{"compound": "Nb on BP(110)", "method": "ML-r²SCAN", "areal energy density of the interface [J m-2]": 0.51}
{"compound": "interface between Pt3In and Si(001), with Ge segregation", "method": "ML-r²SCAN", "areal energy density of the interface [J m-2]": -0.89}
{"compound": "interface between Ca5Si3 and GaN(000-1)", "method": "ML-r²SCAN", "areal energy density of the interface [J m-2]": 0.83}
{"compound": "Pt2Ga3 on Si(110)", "method": "ML-r²SCAN", "areal energy density of the interface [J m-2]": 0.55}